Estimates, from a fitted model

Table. ML-estimated band gap E_g [eV].
NaRh(ClO3)4 = 3.02
Lu2ZnS4 = 2.75
K2La2Se10Ti3 = 0.68
DyGeAgS4 = 2.56
Ca2TiO3Br2 = 3.33
K9Eu3Pd12O32F2 = 1.26
Sr2Al3Hg2SbH14 = 2.28
Nd3InS6 = 1.91
HfZrSiSe6 = 1.15
Cd2SnSiP4 = 1.85
Ir0.67Se0.08S1.92 = 1.53
Li2BeGeSe4 = 2.48
ScNb3O6 = 1.09
LuBiSe3 = 0.64
Sr11ZnMo7O27 = 0.96
In0.99Ga1.01HgSe4 = 1.72
V2CuP2O11 = 2.19
Zn0.92Cu0.08O = 2.98
KLu5Se0.48S7.52 = 2.36
Na2Cr2SiS6 = 1.67
Er4P6S21 (I2_13, no. 199) = 2.74
RbSmSnSe4 = 1.89
Li3Al0.7In0.3Sb2 = 1.19
Y4Si0.85Ge0.15Te4 = 0.48
HfS1.9Te0.1 = 1.47
Na2ZnS2 = 3.56
Sb4.9Ta0.1IO7 = 2.42
OsSi4As0.3P3.7 = 1.74
CoMn2MoO6 = 1.82
Cd2SiS4 = 3.09
RbGaSe2 = 2.71
Rb3Ga0.62Au2.38Cl8 = 2.38